Estimated by a model fitted to DFT

- TiAl(101) on HfSiO4(100) (zircon structure): ML-estimated r²SCAN+rVV10 (remark: this method failed a lab check: a work of adhesion's change between two substrates) work of interfacial separation per unit area 1.24 J/m^2
- cubic GaAs(110) on rhombohedral TlBiTe2(01-12): ML-estimated r²SCAN+rVV10 interface separation energy 0.55 J/m^2
- cubic LaTe(100) on tetragonal Nb5Si3(100): ML-estimated r²SCAN+rVV10 interface separation energy 2.04 J/m^2
- hexagonal Ta2AlC(0001) on hexagonal CuI(10-10): ML-estimated r²SCAN+rVV10 (remark: this method failed a lab check: work of separation) interface separation energy 1.68 J/m^2
- orthorhombic ScGe2(010) on cubic Cs(100): ML-estimated r²SCAN+rVV10 interface separation energy 1.12 J/m^2
- R-3m B13C2(01-12) on Pbam Bi2Al4O9(010): ML-estimated r²SCAN+rVV10 (remark: this method failed a lab check: work of separation) interface separation energy 1.17 J/m^2
- hexagonal BaAg5(0001) on hexagonal AuSn(0001): ML-estimated r²SCAN+rVV10 interface separation energy 2 J/m^2
- cubic PrH2(110) on orthorhombic CrB(010): ML-estimated r²SCAN+rVV10 interface separation energy 2.83 J/m^2
- I4/mcm Zr2Si(001) on Fm-3m HfC(100): ML-estimated r²SCAN+rVV10 interface separation energy 3.41 J/m^2
- tetragonal Sn(100) on hexagonal MoP(10-10): ML-estimated r²SCAN+rVV10 interface separation energy 1.37 J/m^2
- cubic LaMg2(100) on hexagonal BaAgP(10-10): ML-estimated r²SCAN+rVV10 (remark: this method failed a lab check: work of separation) interface separation energy 1.48 J/m^2
- orthorhombic Ca2SnO4(101) on hexagonal TlInS2(0001): ML-estimated r²SCAN+rVV10 interface separation energy 0.4 J/m^2
- trigonal PtTe2(0001) on cubic Co2FeAl(110): ML-estimated r²SCAN+rVV10 interface separation energy 1.67 J/m^2
- orthorhombic ScGe(010) on orthorhombic CuTe(001): ML-estimated r²SCAN+rVV10 interface separation energy 1.02 J/m^2
- rhombohedral TlBiS2(0001) on rhombohedral KTbS2(0001): ML-estimated r²SCAN+rVV10 interface separation energy 0.79 J/m^2
- cubic SrMnO3(110) on monoclinic Ga2Se3(010): ML-estimated r²SCAN+rVV10 interface separation energy 1 J/m^2
- cubic NbN(100) on cubic ZrRh3(100): ML-estimated r²SCAN+rVV10 interface separation energy 3.45 J/m^2
- cubic MgAu(110) on tetragonal NbTe4(100): ML-estimated r²SCAN+rVV10 interface separation energy 0.89 J/m^2
- cubic BP(110) on tetragonal SnO2(100): ML-estimated r²SCAN+rVV10 interface separation energy 3.63 J/m^2
- cubic NiMnSb(110) on cubic ZnTe(110): ML-estimated r²SCAN+rVV10 (remark: this method failed a lab check: work of separation) interface separation energy 1.45 J/m^2
- cubic LaH2(111) on hexagonal AlB2(0001): ML-estimated r²SCAN+rVV10 interface separation energy 2.79 J/m^2
- monoclinic Ir4Si5(100) on tetragonal Pt2Si(112): ML-estimated r²SCAN+rVV10 interface separation energy 2.6 J/m^2
- cubic Au(100) on cubic LaMg3(110): ML-estimated r²SCAN+rVV10 interface separation energy 3.14 J/m^2
- Pt(001) on YOF(0001) (rhombohedral oxyfluoride structure): ML-estimated r²SCAN+rVV10 (remark: this method failed a lab check: a work of adhesion's change between two substrates) work of interfacial separation per unit area 0.5 J/m^2